Estimates for ideal, clean interfaces

Fm3̄m calcium(100)/C2/m Ni₃Sn₄(100) interface / ML-estimated r2SCAN+rVV10 / work of separation: 2.27 J/m²
I4/m Ta4N5(100) on Immm Rb2PtS2(011) / ML-estimated r2SCAN+rVV10 (remark: this method failed a lab check: work of separation) / work of separation: 0.7 J/m²
P6₃/mmc Pm(0001)/Pm3̄m nickel monoaluminide (110) interface / ML-estimated r2SCAN+rVV10 / work of separation: 2.82 J/m²
P4/nmm Ta₂Se(001)/P3̄m1 dititanium oxide (101̄0) interface / ML-estimated r2SCAN+rVV10 / work of separation: 2.17 J/m²
Fm3̄m titanium carbide (100)/I4/mmm NbGa₃(001) interface / ML-estimated r2SCAN+rVV10 / work of separation: 2.22 J/m²
I4/mcm Ir₃Si(001)/I4/mmm indium(101) interface / ML-estimated r2SCAN+rVV10 / work of separation: 3.5 J/m²
Pm3̄m Cu₃Au(110)/Im3̄m sodium(110) interface / ML-estimated r2SCAN+rVV10 / work of separation: 1.62 J/m²
Fm3̄m zirconia(110)/Pnma cesium sulfide (100) interface / ML-estimated r2SCAN+rVV10 / work of separation: 0.58 J/m²
Im3̄m tantalum(111)/Fm3̄m palladium(100) interface / ML-estimated r2SCAN+rVV10 / work of separation: 5.35 J/m²
Fm-3m PtIn2(111) on P4/mmm TaRu(111) / ML-estimated r2SCAN+rVV10 / work of separation: 3.83 J/m²
P-4m2 CdZnTe2(100) [zincblende (110)] on I4/mmm OsAl2(001) / ML-estimated r2SCAN+rVV10 / work of separation: 0.92 J/m²
Fd3̄m YIr₂(100)/Pnma Ru₂Si(010) interface / ML-estimated r2SCAN+rVV10 / work of separation: 3.9 J/m²